| formula | symmetry | case | functional | remark | result |
|---|---|---|---|---|---|
| trigonal BiInSO₆ (21̄1̄2) surface | P312, No. 149 | - | ML-r2SCAN+rVV10 | - | ionization potential 6.7 eV |
| orthorhombic Mg₄Zn₆GaAg₆Ir₃ | Cmmm, No. 65 | - | ML-DFT-r2SCAN | - | ωp 5.1 eV |
| InGaSb (In content 75%)/In₀.₃₇₅Al₀.₆₂₅As₀.₆₂₅Sb₀.₃₇₅ heterojunction, pseudomorphic on In₀.₅₆₂₅Al₀.₄₃₇₅Sb(001) | - | - | ML-HSE06+SOC | this method failed a lab check | valence band step from the second layer to the first layer 0.3 eV |
| rhombohedral Zn₈Si₈BiAs₇Se₈ | R3m, No. 160 | - | ML-r2SCANh | - | estimated electronic band gap 1.3 eV |
| orthorhombic Cs₄FeSbO₆ | Amm2, No. 38 | Sb and Cs on each other's sites, charge: 0 | ML-r2SCAN+U | - | E_f (close antisite pair) 3.2 eV |
| MAX-phase V₂GaC | - | - | ML-DFT-r2SCAN | - | direction-averaged coefficient of linear thermal expansion (CLTE) at room temperature 8 ppm/K |
| Bi(0001)–V₂C(111) interface | - | - | ML-r2SCAN+rVV10 | this method failed a lab check | work of separation 1.8 J m⁻² |
| Zn₂SnO₄(101) [spinel (111)] on AgSbF₆(100) | - | - | ML-r2SCAN+rVV10 | this method failed a lab check | work of separation 1.0 J m⁻² |
| SrZr₀.₂₅Hf₀.₇₅O₃/Ba₀.₅Ca₀.₅ZrO₃ heterojunction, pseudomorphic on BaTiO₃(001) | - | - | an ML model of a dielectric-dependent hybrid+SOC | this method failed a lab check | conduction band step from the first layer to the second layer -0.6 eV |
| CaSeF6 | P-1 | - | ML-r2SCAN+U and HSE06 | - | low-frequency dielectric constant 9 |
| bilayer Cd2Al2S5 | - | - | ML-r2SCAN+rVV10 | this method failed a lab check | work of separation 0.30 J m⁻² |
| Bi₂O₂Se(112) on In₄Sn₃O₁₂(001) | - | - | ML-r2SCAN+rVV10 | this method failed a lab check | work of separation 1.1 J m⁻² |
| V₂MoO₈(010) on SrN₂O₆(111) | - | - | ML-r2SCAN+rVV10 | this method failed a lab check | work of separation 0.5 J m⁻² |
| triclinic hafnium zirconium oxide (HfZr₃O₈) | P1, No. 1 | niobium atom occupying a zirconium lattice site | ML-DD-RSH-CAM | further charges may be stable | (+1/0) defect level above the top of the valence band 4.2 eV |
| trigonal Ac₂O₂(CN₂) | P3̄m1, No. 164 | - | ML-DFT-r2SCAN | - | CBM effective mass 0.6 m₀ |
| YbPdIn2 | Cmcm | - | ML-PBEsol+SOC | - | ρ(300 K) 18 μΩ cm |
| amorphous Te₁₉.₈Ca₁₇.₃W₄.₁O₃₈.₂N₂₀.₆ | - | - | ML-r2SCAN+rVV10 | a learned potential made the glass | Young's modulus (Y) 50 GPa |
| amorphous GeSiSeS (atomic ratio Ge:Si:Se:S = 18:16:12:54) | - | - | ML-r2SCAN+D3 | a learned potential made the glass | estimated energy gap excluding band tails 2.4 eV |
| orthorhombic calcium magnesium zinc oxide (Ca₁₅Mg₂Zn₃O₂₀) | Fdd2, No. 43 | - | ML-r2SCAN+rVV10 | - | average lattice thermal conductivity κL at room temperature without isotope scattering (Boltzmann transport equation, r2SCAN) 4 W/m·K |
| SmInZn | Pnma | - | ML-DFT-r2SCAN | - | shear modulus 43 GPa |
| orthorhombic strontium calcium aluminum germanide (Sr₂CaAl₃Ge₃) | Cmmm, No. 65 | calcium vacancy diffusion, path: the easiest | ML-r2SCAN on a learned potential's paths | - | barrier height for migration 1.6 eV |
| orthorhombic CsRbCd₂I₃Cl₃ | Cmme, No. 67 | - | ML-r2SCAN+rVV10 | - | effective hole mass 1.8 m₀ |
| tetragonal intermetallic NbPdPt₆ | P4/mmm, No. 123 | - | ML-DFT-r2SCAN | - | ωp 4.3 eV |
| orthorhombic intermetallic Ba₃SrPtBi₂ | Immm, No. 71 | Biᵢ migration, path: the easiest | ML-r2SCAN+rVV10 on a learned potential's paths | - | barrier height for migration 0.6 eV |
| tetragonal calcium hafnium oxide (113) surface | P4mm, No. 99 | - | ML-DFT-r2SCAN | - | ionization potential 5.5 eV |
| monoclinic Er₃OS₂F₃ | Cc, No. 9 | - | ML-DFT-r2SCAN | - | CBM effective mass 0.9 m₀ |
| In0.3125Ga0.6875As/In0.25Al0.4375Ga0.3125As on GaAs(001) | - | - | ML-HSE06+SOC | this method failed a lab check | conduction band step from the first layer to the second layer 0.5 eV |
| LaBO3 | R-3c | - | ML-DFT-r2SCAN | - | effective hole mass 1.8 m₀ |
| orthorhombic hafnium(IV) silicate | Cmmm, No. 65 | silicon on the hafnium site | ML-r2SCAN with HSE06 band edges | further charges may be stable | (+1/0) defect level above the top of the valence band 0.7 eV |
| monoclinic Sr₂P₂S₆ | P2₁/c, No. 14 | chlorine atom occupying a sulfur lattice site, in the growth that favours it most | ML-r2SCAN with HSE06 band edges | further charges may be stable | E_form (EF at midgap) 1.5 eV |
| amorphous AsSbTe (atomic ratio As:Sb:Te = 25:11:64) | - | - | an ML model of a learned potential | - | dens. 5.7 g cm⁻³ |
| MgS/In0.3125Ga0.6875As on GaAs(110) | - | - | ML-HSE06+SOC | this method failed a lab check | conduction band step from the first layer to the second layer -0.8 eV |